Approximate values from a learned model (not simulated directly):

amorphous SiO2-ZrO2-BaO (molar ratio 75:19:6) by ML-r2SCAN+rVV10 (remark: a learned potential made the glass) => elastic modulus 65 GPa
amorphous Al0.77Hf0.23O0.69N0.61 by ML-r2SCAN+rVV10 (remark: a learned potential made the glass) => elastic modulus 181 GPa
amorphous GeO2/Bi2O3-doped Al2O3 (13.1 mol% GeO2 and 9.3 mol% Bi2O3) by ML-r2SCAN+rVV10 (remark: a learned potential made the glass) => elastic modulus 138 GPa
amorphous As63Se37 by ML-r2SCAN+rVV10 (remark: a learned potential made the glass) => elastic modulus 18.3 GPa
amorphous Co61C17H15N7 (ρ = 2.290 g/cm³) by ML-r2SCAN+rVV10 (remark: a learned potential made the glass) => elastic modulus 193 GPa
amorphous Ge43Ti30Sb27 oxide by ML-r2SCAN+rVV10 (remark: a learned potential made the glass) => elastic modulus 68 GPa
amorphous Si72H16C8O4 (ρ = 2.226 g/cm³) by ML-r2SCAN+rVV10 (remark: a learned potential made the glass) => elastic modulus 101 GPa
amorphous Al2O3-B2O3-MgO-GeO2 (molar ratio 41.3:24:19.8:14.9) by ML-r2SCAN+rVV10 (remark: a learned potential made the glass) => elastic modulus 106 GPa
amorphous Ge42W42Se16 by ML-r2SCAN+rVV10 (remark: a learned potential made the glass) => elastic modulus 99 GPa
amorphous Se84As10Ge6 by ML-r2SCAN+rVV10 (remark: a learned potential made the glass) => elastic modulus 12.5 GPa
amorphous S52Mg44Ga4 by ML-r2SCAN+rVV10 (remark: a learned potential made the glass) => elastic modulus 55 GPa
amorphous Al50Ca26B24 oxide by ML-r2SCAN+rVV10 (remark: a learned potential made the glass) => elastic modulus 85 GPa